formula & theory & remark & result \\
\hline
BaMg$_2$P$_2$(10-11) covered by zirconium dichloride (0001) & ML-r2SCAN+rVV10 with HSE06 band edges & - & valence band offset E$_v$(ZrCl$_2$) − E$_v$(BaMg$_2$P$_2$) -0.29 eV \\
zinc diphosphide (001) covered by barium oxide (100) & ML-r2SCAN+rVV10 with HSE06 band edges & - & valence band offset E$_v$(BaO) − E$_v$(ZnP$_2$) -0.92 eV \\
barium orthotitanate (10-1) covered by aluminum phosphide (110) & ML-r2SCAN+rVV10 with HSE06 band edges & - & valence band offset E$_v$(AlP) − E$_v$(Ba$_2$TiO$_4$) 2.42 eV \\
magnesium silicon arsenide (101) covered by xenon(110) & ML-r2SCAN+rVV10 with HSE06 band edges & - & valence band offset E$_v$(Xe) − E$_v$(MgSiAs$_2$) -3.54 eV \\
MgB$_9$N(10-11) covered by tantalum(V) nitride (110) & ML-r2SCAN+rVV10 with HSE06 band edges & - & valence band offset E$_v$(Ta$_3$N$_5$) − E$_v$(MgB$_9$N) -0.99 eV \\
Fm-3m LiBr(110) on F-43m GaP(100) & ML-r2SCAN+rVV10 with HSE06 band edges & - & valence band offset E$_v$(LiBr) − E$_v$(GaP) -2.35 eV \\
rubidium hexachloroplatinate (111) covered by titanium dioxide (112) (I4$_1$/amd) & ML-r2SCAN+rVV10 with HSE06 band edges & - & valence band offset E$_v$(TiO$_2$) − E$_v$(Rb$_2$PtCl$_6$) -0.82 eV \\
potassium uranate (001) covered by manganese(II) fluoride (110) & ML-r2SCAN+rVV10 with HSE06 band edges & - & valence band offset E$_v$(MnF$_2$) − E$_v$(K$_2$UO$_4$) -0.39 eV \\
Ba$_2$ZnSb$_2$(010) covered by sodium fluoride (100) & ML-r2SCAN+rVV10 with HSE06 band edges & - & valence band offset E$_v$(NaF) − E$_v$(Ba$_2$ZnSb$_2$) -6.32 eV \\
hafnium silicate (100) covered by lithium bromide (100) & ML-r2SCAN+rVV10 with HSE06 band edges & - & valence band offset E$_v$(LiBr) − E$_v$(HfSiO$_4$) 1.78 eV \\
P-3m1 CaMg2N2(0001) on F-43m ZnTe(110) & ML-r2SCAN+rVV10 with HSE06 band edges & - & valence band offset E$_v$(CaMg$_2$N$_2$) − E$_v$(ZnTe) 0.36 eV \\
magnesium oxide (100) covered by Rb$_2$PtC$_2$(10-10) & ML-r2SCAN+rVV10 with HSE06 band edges & - & valence band offset E$_v$(Rb$_2$PtC$_2$) − E$_v$(MgO) 3.87 eV \\
potassium antimonide (10-10) covered by cubic zirconia(111) & ML-r2SCAN+rVV10 with HSE06 band edges & - & valence band offset E$_v$(ZrO$_2$) − E$_v$(K$_3$Sb) -4.40 eV \\
R-3m NaLuS2(10-14) on I4/mcm AgAuF4(100) & ML-r2SCAN+rVV10 with HSE06 band edges & - & valence band offset E$_v$(NaLuS$_2$) − E$_v$(AgAuF$_4$) 1.20 eV \\
NbBO$_4$(110) covered by Ba$_3$P$_2$O$_8$(0001), coincidence cell 2 & ML-r2SCAN+rVV10 with HSE06 band edges & - & valence band offset E$_v$(Ba$_3$P$_2$O$_8$) − E$_v$(NbBO$_4$) 2.98 eV \\
cadmium bromide (0001) [4H polytype] covered by AlGaAs$_2$(100) [zincblende (110)] & ML-r2SCAN+rVV10 with HSE06 band edges & - & valence band offset E$_v$(AlGaAs$_2$) − E$_v$(CdBr$_2$) 2.54 eV \\
perovskite calcium stannate (010) covered by lanthanum oxyfluoride (100) & ML-r2SCAN+rVV10 with HSE06 band edges & - & valence band offset E$_v$(LaOF) − E$_v$(CaSnO$_3$) 0.22 eV \\
silicon(110) covered by LiC(011), coincidence cell 2 & ML-r2SCAN+rVV10 with HSE06 band edges & - & valence band offset E$_v$(LiC) − E$_v$(Si) -2.92 eV \\
Fm-3m NaF(100) on Pn-3m Cu2O(110) & ML-r2SCAN+rVV10 with HSE06 band edges & - & valence band offset E$_v$(NaF) − E$_v$(Cu$_2$O) -4.69 eV \\
BaSiN$_2$(010) covered by lithium chloride (100) & ML-r2SCAN+rVV10 with HSE06 band edges & - & valence band offset E$_v$(LiCl) − E$_v$(BaSiN$_2$) -4.30 eV \\
titanium dioxide (100) (P4$_2$/mnm) covered by lanthanum tantalate (001) & ML-r2SCAN+rVV10 with HSE06 band edges & - & valence band offset E$_v$(LaTaO$_4$) − E$_v$(TiO$_2$) -0.26 eV \\
hexagonal boron nitride (0001) covered by RbErS$_2$(0001) & ML-r2SCAN+rVV10 with HSE06 band edges & 4f levels left out & valence band offset E$_v$(RbErS$_2$) − E$_v$(BN) 4.59 eV \\
R-3m BaTiF6(01-12) on Pmc21 AlGaN2(100) [wurtzite (11-20)] & ML-r2SCAN+rVV10 with HSE06 band edges & - & valence band offset E$_v$(BaTiF$_6$) − E$_v$(AlGaN$_2$) -4.16 eV \\
Pmc21 AlInN2(010) [wurtzite (10-10)] on R-3 ZnSnF6(01-12) & ML-r2SCAN+rVV10 with HSE06 band edges & - & valence band offset E$_v$(AlInN$_2$) − E$_v$(ZnSnF$_6$) 3.66 eV \\